ML-DFT-r2SCAN gives YIn2Ga3O9 (No. 185) a directionally averaged lattice thermal conductivity κl at 300 K for a monoisotopic composition (Peierls–Boltzmann equation, r2SCAN) of 12 W/mK.